Output of a DFT surrogate for materials that may not exist:

ML-r2SCAN+rVV10 with HSE06 band edges predicts that Pd(001) deposited on MgGa₂O₄(001) (spinel type) has an electron injection barrier of 1.99 eV.